Surrogate-model predictions for known or invented materials

According to ML-r2SCAN, a pair of Cu_Hf and Hf_Cu antisite defects in monoclinic CuHf(PO₄)₂ (space group C2/m) (charge: 0) has a total energy change on exchanging the positions of two nearby atoms of 1.69 eV.